Machine-learning estimates for known or invented materials (not calculations):

1. Ga<sub>2</sub>GeSe (#122), W at the Ga position (WGa): ML-DFT-HSE06 (remark: further charges may be stable) transition level ε(0/+1) measured from the VBM 0.6 eV